Approximate values from a learned model (not calculations).

Ag₂BaP₂Sr (P-3m1), T = 300 K by ML-r²SCAN+rVV10 => phonon thermal conductivity of the isotopically pure crystal 3.7 W/m·K
CaMg₂Se₃ (Immm) by ML-r²SCAN+rVV10 => CBM effective mass 0.39 m₀
trigonal magnesium bromide (0001) contacted by tetragonal niobium arsenide (001) by ML-r²SCAN+rVV10 with HSE06 band edges (remark: this method failed a lab check) => Schottky barrier to the conduction band 0.62 eV
BeGeP2 (I-42d), Se on P's site by ML-r²SCAN with HSE06 band edges (remark: further charges may be stable) => (0/+) level relative to the valence band maximum 1.42 eV
film of bcc lithium(110) on fluorite-type nickel disilicide (111) by ML-r²SCAN+rVV10 (remark: this method failed a lab check) => work of separation 2.09 J/m2
cadmium selenide (0001) with a La₅Si₃ overlayer by ML-DFT-r2SCAN => interfacial energy γ -2.15 J/m2
amorphous Na₂O-doped ZnO (5.3 mol% Na₂O) by ML-r²SCAN+rVV10 (remark: a learned potential made the glass) => Young modulus 79 GPa
MgMnGeO4 (Pnma) by ML-r²SCAN+U and PBEsol+U => static relative permittivity 8.8
AsSbSe₂ (R-3m) by ML-DFT-PBEsol => shear modulus 24.2 GPa
VNb35N18 (Cm) by ML-DFT-PBEsol => enthalpy of formation -1.00 eV/atom
O₆Sc₂SnSr (R-3) by ML-DFT-r2SCAN => αV/3 at 300 K 6.8 ×10⁻⁶ K⁻¹
zinc oxide (0001) with a Ti₄P₃ overlayer by ML-r²SCAN with HSE06 band edges (remark: this method failed a lab check) => Schottky barrier to the conduction band -0.80 eV